Estimates for ideal, clean interfaces

Crystal & Method & Remark & Result \\
\hline
P-6m2 WC(10-10) on Imm2 Cu2SnTe3(010) & estimated r²SCAN+rVV10 & - & interface separation energy 1.34 J/m^2 \\
film of cubic VIr3(111) on rhombohedral zirconium dichloride (0001) & estimated r²SCAN+rVV10 & this method failed a lab check: work of separation & interface separation energy 0.37 J/m^2 \\
film of hexagonal zirconium(0001) on hexagonal tungsten diselenide (0001) & estimated r²SCAN+rVV10 & this method failed a lab check: work of separation & interface separation energy 1.91 J/m^2 \\
film of cubic TmIn3(110) on cubic YNi2(110) & estimated r²SCAN+rVV10 & - & interface separation energy 2.93 J/m^2 \\
film of orthorhombic tungsten diphosphide (111) on orthorhombic platinum digermanide (010) & estimated r²SCAN+rVV10 & - & interface separation energy 2.25 J/m^2 \\
P63/mmc Ho(0001) on P63/mmc MoTe2(0001) & estimated r²SCAN+rVV10 & this method failed a lab check: work of separation & interface separation energy 1.74 J/m^2 \\
Pm-3m ScPd3(110) on Fm-3m CaO(100) & estimated r²SCAN+rVV10 & this method failed a lab check: work of separation & interface separation energy 1.19 J/m^2 \\
Pnma SrGd2O4(001) on Fm-3m CaO(100) & estimated r²SCAN+rVV10 & - & interface separation energy 1.04 J/m^2 \\
film of orthorhombic strontium hafnate (001) on monoclinic scandium niobate (010) & estimated r²SCAN+rVV10 & - & interface separation energy 1.33 J/m^2 \\
film of cubic rubidium calcium fluoride (100) on orthorhombic AlInN2(100) [wurtzite (11-20)] & estimated r²SCAN+rVV10 & - & interface separation energy 1.33 J/m^2 \\
CuPd(110)–calcium molybdate (112) interface & estimated r²SCAN+rVV10 & this method failed a lab check: a work of adhesion's change between two substrates & work of interfacial separation per unit area 0.78 J/m^2 \\
film of trigonal neodymium oxyselenide (0001) on orthorhombic RuAl2(001) & estimated r²SCAN+rVV10 & - & interface separation energy 1.27 J/m^2 \\